Calculated results with some random noise added

Formula & Symmetry & Case & Theory & Binding energy (positive if they attract) (Zr_Hf(0) + H_i(+1) → Zr_Hf–H_i(+1)) [eV] \\
\hline
HfO2 & Pca21 & Zr on Hf's site next to interstitial H & approximate DFT-HSE06 & 0.2 \\